Machine-learning estimates, not calculations

{"formula": "4H-SiC", "case": "Cr(Si) diffusing via V(Si) carrying total charge +1", "xc": "surrogate HSE06", "activation energy for migration [eV]": 5.73}
{"formula": "La2O3", "case": "interstitial Cl atom in charge state +1, hexagonal", "xc": "ML-predicted r2SCAN", "energy barrier for diffusion (excluding formation) [eV]": 1.15}
{"formula": "hafnon, HfSiO4", "case": "Mn atom at an interstitial site, q = +3", "xc": "ML-r2SCAN", "activation energy for migration [eV]": 0.73}
{"formula": "BeO", "case": "-1 state of the Au interstitial, wurtzite", "xc": "ML-predicted r2SCAN", "hopping barrier for long-range diffusion [eV]": 0.95}
{"formula": "MgO", "sg": "Fm-3m", "case": "interstitial Ge atom with charge +4, rock-salt", "xc": "ML-predicted r2SCAN", "long-range migration barrier [eV]": 2.37}
{"formula": "Si", "sg": "Fd-3m", "case": "vacancy-mediated Se_Si (V_Si partner), q = +2, diamond-cubic", "xc": "ML-estimated HSE06", "migration energy [eV]": 1.95}
{"formula": "GeO2", "sg": "P42/mnm", "case": "migration of interstitial platinum, rutile, charge 0", "xc": "surrogate r2SCAN", "kinetic barrier to long-range diffusion [eV]": 0.78}
{"formula": "SiO2", "case": "P_O + V_O complex [+1], α-quartz", "xc": "surrogate HSE06", "activation energy for migration [eV]": 4.07}